ML estimates for materials that may not exist (not first-principles results)

Compound & Symmetry & Case & Functional & Remark & Result \\
\hline
Al-Pd-Li compound AlPd14Li & #123 & (101) slab & an ML model of the study of adsorption in HSE06+D4 (starting from r²SCAN+rVV10's structures) & - & energy of adsorption of carbon from D4-corrected HSE06 1.92 eV \\
hexagonal MoTe2 (0001) with a CoSi2 (111) overlayer, fit 2 & - & - & ML-r²SCAN+rVV10 & this method failed a lab check & interface separation energy 0.46 J m-2 \\
potassium yttrium gold oxide KY2AuO5 & #127 & - & ML-DFT (r2SCAN) & - & predicted band gap Eg 2.44 eV \\
Cs2NaMg3P3 & P-1 & - & ML-r²SCAN+rVV10 & - & bulk modulus 31.2 GPa \\